Estimated by a model fitted to DFT

We ran ML-estimated r2SCAN+rVV10 on Cu (100) deposited on Os (0001) and found that its work of separation per unit area is 4.16 J/m².

When TiO₂ (100) (P4₂/mnm) deposited on CdTe (100) is calculated with ML-estimated r2SCAN+rVV10, the work of separation per unit area is 0.36 J/m².

When Hf₂Si (101) deposited on Cu (111) is calculated with ML-estimated r2SCAN+rVV10, the work of separation per unit area is 3.21 J/m².

When Pb (111) on top of rock salt-structured LiF (110) is calculated with ML-estimated r2SCAN+rVV10 (remark: this method failed a lab check: a work of adhesion's change between two substrates), the interface separation energy is 0.31 J/m².

When hexagonal C (0001) deposited on Cr (111) is calculated with ML-estimated r2SCAN+rVV10, the work of separation per unit area is 0.77 J/m².

We ran ML-estimated r2SCAN+rVV10 on Ce (111) on top of B-terminated CuAl2-structured W₂B (001) (remark: this method has passed no lab check, and failed one on pairs that react) and found that its interface separation energy is 3.52 J/m².

We ran ML-estimated r2SCAN+rVV10 on P4/mmm NbIr(101) on Pm-3n V3Sb(110) and found that its work of separation per unit area is 4.99 J/m².

We ran ML-estimated r2SCAN+rVV10 on LaPb₃ (100) deposited on BaS₃ (100) (remark: this method failed a lab check: work of separation) and found that its work of separation per unit area is 1.86 J/m².